# Output of a DFT surrogate

According to ML-DFT (r2SCAN), Sr₂Au₃Si in Cm, #8 has an elastic stiffness constant C66 of 23.4 GPa. At the ML-DFT (r2SCAN) level, Na₂MgSiO₄ in Pna2₁, #33 shows a Frohlich coupling strength for holes of 11.2. At the ML-DFT (r2SCAN) level, La2Ni5Sb3 in P4/mbm shows a Debye velocity of 2.45 km/s. At the ML-DFT (r2SCAN) level, Zr₄AlMoC₂S₃ in P6̄m2, #187 shows a ratio of absorption cross-section to particle volume for a small sphere suspended in water at wavelengths of 700 to 1350 nm of 5.96 μm²/μm³.